Estimates from a network trained on simulations for known or invented materials (not first-principles results)

The (0001) surface of Sr2GaCu (P63/mmc) was studied in ML-RPBE, where its N adsorption energy (RPBE) equals -0.35 eV.
Within ML-DFT-HSE06, Mg2RhAuSb2 (P-42m) is found to have an estimated VBM–CBM gap of 0.00 eV.
K on Ba's site in BaGa2Si2O8 (C2/c) was studied in ML-r²SCAN with HSE06 band edges (remark: further charges may be stable), where its acceptor ionization energy (0/-) equals 1.61 eV.
Se in Al at 400 K was studied in ML-DFT-r2SCAN, where its ΔG_seg at grain boundaries equals -0.94 eV.
Within ML-DFT-r2SCAN, SeGe5Si (C2) is found to have an estimated VBM–CBM gap of 0.54 eV.
Within ML-r²SCAN+rVV10, monoclinic K2CdI3Br (No. 8) is found to have a mh* of 1.62 m_0.
A rhodium atom occupying a silicon lattice site in monoclinic Be2Si2As3P (No. 5) was studied in ML-DD-RSH-CAM (remark: further charges may be stable), where its ε(+/0) − Ev equals 0.25 eV.
Within ML-r²SCAN+rVV10, amorphous Ba52In48 oxide (remark: a learned potential made the glass) is found to have a density ρ of 5.94 g cm⁻³.
Within ML-r²SCAN+rVV10 with HSE06 band edges, I4/mcm Mo5Ge3(101) on Pnma YScO3(110) (remark: this method failed a lab check) is found to have an n-type Schottky barrier height of 2.72 eV.
Within ML-r²SCAN with hybrid band edges, a Si channel with an a-Ga0.9Nb0.1O1.6 dielectric (remark: a learned potential made the glass; this method failed a lab check) is found to have a conduction band offset (barrier for electrons) of -0.25 eV.
Within ML-r²SCAN+rVV10, a-Sn-Al-Si-W-O (cation ratio Sn:Al:Si:W = 47:31:14:8) (remark: a learned potential made the glass) is found to have a Young modulus of 116 GPa.
trigonal CrTi3C4(01-11) surface (No. 164) was studied in ML-DFT-r2SCAN, where its work function Φ equals 4.10 eV.